Estimated by a model fitted to DFT

crystal; space group; case; functional; result
4H-SiC; P6_3mc, no. 186; Ti atom occupying a Si lattice site complexed with a vanadium atom occupying a Si lattice site; estimated HSE06; binding energy (Ti_Si^{0} + vanadium_Si^{+} ⇌ (Ti_Si-vanadium_Si)^{+}, positive if bound) 0.19 eV
HfO2; Pca21; extra, interstitial K atom beside Zr at a Hf site; ML-predicted HSE06; complex binding energy, Zr_Hf(0) + K_i(+1) → Zr_Hf–K_i(+1) 0.05 eV